# Neural-network predictions (not simulated directly)

Within ML-r2SCAN, crystalline V3AlN4 on amorphous HfO2 with 4.5 O/nm² between them (remark: a learned potential made the glass; this method failed a lab check) is found to have an effective work function of 5.1 eV.
Within ML-r2SCAN, AlLi5O4 (#61) (for T = 300 K) is found to have a lattice contribution to thermal conductivity in the isotopically pure limit of 7 W/mK.
IOSc (#161) was studied in ML-r²SCAN+rVV10, where its electron effective mass m* equals 2.2 m₀.
IrP4Pt (#61) was studied in ML-r2SCAN, where its formation energy from the elements equals -0.7 eV/atom.
Within ML-r²SCAN with HSE06 band edges, H at an interstitial site in Cu2O4W (#2) (remark: further charges may be stable) is found to have a donor level (+/0) above E_v of 1.3 eV.
BeCu2F17Fr3Ti2 (#140) was studied in ML-r2SCAN, where its shear modulus equals 19 GPa.
amorphous Se31Sb13S56 was studied in ML-r²SCAN+D3 (remark: a learned potential made the glass), where its estimated E_g (without band tails) equals 1.6 eV.
ZrOs2 in contact with AlSb(110) was studied in ML-r²SCAN with HSE06 band edges (remark: this method failed a lab check), where its electron barrier height equals 0.8 eV.
Within an ML model of the study of a defect (r²SCAN+rVV10, against HSE06's band edges), a Cr-for-Zn substitution in HgSe4Zn3 (#31) (remark: further charges may be stable) is found to have a defect formation energy E_f (E_F at midgap, most favorable chemical potentials) of 1.1 eV.
The (011) surface of BaAl2Te2S2 (Cccm) was studied in ML-r²SCAN+rVV10, where its VBM depth below vacuum equals 6.1 eV.
Within ML-r²SCAN+rVV10, Ga0.27Sb0.15Te0.58 glass (remark: a learned potential made the glass) is found to have a formation energy E_f of -0.2 eV/atom.
Ca2Mg3Si5N10 (I-42d) (temperature: 300) was studied in ML-r2SCAN, where its isotropic average of the lattice thermal conductivity tensor at room temperature without isotopic disorder (phonon Boltzmann equation, r2SCAN meta-GGA) equals 5 W/mK.
Within ML-r²SCAN+rVV10, Tl(0001) on a Si3N4(10−10) (α-silicon nitride structure) substrate (remark: this method failed a lab check) is found to have a W_sep of 1.2 J/m2.
Cr3Pd3S8 (Pm) was studied in ML-r²SCAN+rVV10, where its bulk modulus B equals 76 GPa.
Within ML-r²SCAN+rVV10, OSe8 (#29) is found to have an electron effective mass m* of 1.0 m₀.
B2HfMo6O9S9Sr (#148) was studied in ML-r²SCAN0, where its ε(0) equals 11.
Al0.62Si0.2Ta0.13Ti0.05O1.755 glass was studied in ML-r2SCAN (remark: a learned potential made the glass), where its energy of formation equals -3.1 eV/atom.
LiO2Y (#141) was studied in ML-r2SCAN, where its shear modulus equals 58 GPa.
Within ML-r²SCAN+U, a neutral O-site vacancy in Co2O6Te (#136) (O-rich conditions) is found to have an E_f of 2.5 eV.
Within ML-r2SCAN, the (111) surface of BaSr4Co2N4 (P4/ncc) (from the bulk band edges) is found to have a VBM depth below vacuum of 2.4 eV.
Within ML-r2SCAN, Cu4Sr4U(110) surface (#12) is found to have an electron work function of 2.5 eV.
Within ML-r²SCAN+rVV10 with HSE06 band edges, P6_3/mmc RhTe(10-11)/R-3m KPrTe2(10-11), lattice match 2 (remark: this method failed a lab check; 4f levels left out) is found to have an electron barrier height of 0.8 eV.
Ca3Ge2N2(10-1) surface (#11) was studied in ML-r²SCAN+rVV10, where its electron work function equals 3.1 eV.
Within ML-r2SCAN, C8Ti7W (#225) (remark: without LO-TO splitting) is found to have a highest phonon wavenumber at q = 0 (without LO–TO splitting) of 739 cm⁻¹.
Within ML-RPBE, the (100) surface of AcTe (Fm-3m) is found to have a nitrogen adsorption energy calculated with the RPBE functional of 0.1 eV.
1L-SnSe2 supported on TiS2 was studied in ML-r²SCAN+rVV10 with HSE06 band edges (remark: this method failed a lab check), where its electron barrier height equals 0.7 eV.
Within ML-r²SCAN with HSE06 band edges, Pm on Ca's site in Ca2Mg2GeSi (P4mm) (in the growth that favours it most) (remark: further charges may be stable) is found to have a defect formation energy with E_F halfway between the VBM and CBM of 0.2 eV.
Within ML-r²SCAN with HSE06 band edges, Sc3RuC4 in contact with GaAs(001) (remark: this method failed a lab check) is found to have an electron barrier height of 0.3 eV.
Within ML-r²SCAN with HSE06 band edges, PtZn in contact with SiGe(001) (remark: this method failed a lab check) is found to have an electron barrier height of 0.7 eV.
Within ML-r²SCAN+rVV10 with HSE06 band edges, the P-4m2 InGaP2(112) [zincblende (110)]/F-43m CdSe(110) interface is found to have a valence band offset E_v(film) − E_v(substrate) of 0.6 eV.
a P4_2/mnm MgF2(101)/P6_3/mmc Ru(0001) stack was studied in ML-r²SCAN+rVV10 (remark: this method failed a lab check), where its W_sep equals 1.0 J/m2.
Within ML-r2SCAN, Mg3Rh4Zr (#166) is found to have a bulk modulus B of 143 GPa.